Approximate values: calculated results with some random noise added.

Within the approximate r2SCAN approximation, the energy at the Ge site in bulk Si0.75Ge0.25 relative to the main interface site for Se in place of Ge or Si at the interface of Si0.75Ge0.25 on Si(001) (1.69×10¹⁴ per cm²) (remark: the alloy is an ordered stand-in) takes the value 0.00 eV.
For Cu-vacancy-assisted migration of Cu-site Zn in copper, we find the approximate r2SCAN E_f^vac to be about 1.3 eV.
Within approximate r2SCAN, the work per unit area to separate the interface without relaxation for a-HfO2 covered by Y3Nb (remark: a learned potential made the glass) comes to about 3.95 J/m².
For reference, the approximate HSE06 energy barrier for migration within the (0 0 1) plane for diffusion of interstitial Sn in 4H-silicon carbide (neutral) (remark: r2SCAN's barrier changed by +0.55 eV from the smaller supercell to the larger, so it may not be converged in the cell's size) is 2.5 eV.
For diffusion of interstitial Si in aluminum nitride (neutral), the approximate r2SCAN energy barrier for migration within the (0 0 1) plane is about 1.00 eV.
For the AlGaN (81.25% Al)/InGaN (18.75% In) interface, coherently strained to (0001)-oriented GaN, approximate HSE06+SOC gives the CBO (In0.1875Ga0.8125N − Al0.8125Ga0.1875N) as -1.59 eV.
Approximate HSE06 | the Si0.5Ge0.5/Si(111) heterojunction with Cu incorporated interstitially at the interface (1.95×10¹⁴ atoms/cm²) (remark: another sort of site lies lower; the alloy is an ordered stand-in) | interface segregation energy with respect to a bulk-like site in Si0.5Ge0.5 | about -0.26 eV
Modelling Sn on Hf's site next to a vacancy of Hf in monoclinic HfO2 (P21/c) (remark: the host may rearrange around Sn_Hf–v_Hf(0); Sn_Hf–v_Hf can rearrange into a lower defect; the host may rearrange around v_Hf(0)) with approximate HSE06, one finds that the pair binding energy for neutral pair from neutral constituents (positive = bound) is about -1.12 eV.
For the Be-for-Al or Be-for-Ga substitution at the heterointerface of Al0.5Ga0.5As on (001)-oriented GaAs (1.56×10¹⁴ atoms/cm²), the dopant energy in bulk Al0.5Ga0.5As relative to bulk GaAs expected from approximate HSE06 is about 0.28 eV.
For reference, the approximate HSE06 (2−/−) level relative to the valence band maximum for C on Si's site next to a vacancy of Ge in zinc-blende SiGe (F-43m, an ordered alloy) (remark: C_Si–v_Ge(-1) can rearrange into a lower defect; C_Si–v_Ge(-2) can rearrange into a lower defect) is about 0.9 eV.
Here the CBO (Sc2Te3 − Ba3Nb2O8) for Fddd Sc2Te3(001) on R-3m Ba3Nb2O8(01-12) is given by approximate r²SCAN+rVV10 with HSE06 band edges as about -2.2 eV.
Within approximate r2SCAN, the E_f^vac for Ti-vacancy-assisted migration of Ti-site Ru in hcp titanium comes to 2.32 eV.
Result for the Cd-for-Al or Cd-for-Ga substitution at the heterointerface of Al0.25Ga0.75N on (0001)-oriented GaN (2.85×10¹⁴ atoms/cm²), approximate r2SCAN level, interface segregation energy with respect to a bulk-like site in Al0.25Ga0.75N: about 0.0 eV.
The energy of the highest saddle point for an impurity jump for Ca-vacancy-assisted migration of Ca-site Na in fluorite-type calcium fluoride (-3 charge state) (remark: The guest and the vacancy have formal charges of one sign, so they may repel, and be kept together only by the definition), according to approximate r2SCAN, is 1.57 eV.
Within the approximate HSE06 approximation, the pair binding energy for n-type limit, EF = Ec (positive = bound) for a N–Ni defect pair (N(Si)–Ni(i)) in silicon (remark: the host may rearrange around N_Si–Ni_i(-1)) takes the value 0.79 eV.
With the approximate r²SCAN+rVV10 with HSE06 band edges functional, the CBO (PbO − SrFI) for PbO on SrFI works out to 0.1 eV.
The table lists the approximate HSE06 pair binding energy for neutral pair from neutral constituents (positive = bound) for As on Te's site next to interstitial H in zinc-blende CdTe (F-43m) as 2.71 eV.
